In₀.₅₆₂₅Al₀.₁₈₇₅Ga₀.₂₅As/Al₀.₇₅Ga₀.₂₅As₀.₁₈₇₅Sb₀.₈₁₂₅, pseudomorphic on GaAs(001) by ML-HSE06 with spin–orbit coupling (remark: this method failed a lab check) => VBM of In₀.₅₆₂₅Al₀.₁₈₇₅Ga₀.₂₅As relative to Al₀.₇₅Ga₀.₂₅As₀.₁₈₇₅Sb₀.₈₁₂₅ -0.60 eV
(401)-oriented orthorhombic Fe₃Al₂Os surface (Cmmm, No. 65) by ML-DFT (r2SCAN) => work function 4.61 eV
monoclinic AgInGe₃S₅ (Cm, No. 8), neutral V_S, S-rich limit by ML-DFT (r2SCAN) => formation enthalpy 1.64 eV
triclinic Cr₂Pt₄O₁₁ (P-1, No. 2) by ML-DFT (r2SCAN) (remark: without LO-TO splitting) => highest phonon wavenumber at q = 0 (without LO–TO splitting) 737 cm^-1
RhScSi2 (P21/m), (111) surface by ML-RPBE => carbon adsorption energy calculated with the RPBE functional 2.43 eV
rhombohedral KDyS₂ (R-3m, No. 166), Br_S by ML-r²SCAN+rVV10 with HSE06 band edges (remark: further charges may be stable; 4f levels left out) => acceptor ionization energy (-/0) 3.45 eV
amorphous 78WO₃·17.7Bi₂O₃·4.3B₂O₃ by ML-r²SCAN+rVV10 (remark: a learned potential made the glass) => Young's modulus (Y) 37.4 GPa
(210)-oriented cubic MgIn₂O₄ surface (Fd-3m, No. 227) by ML-DFT (r2SCAN) => E_surf 1.52 J/m2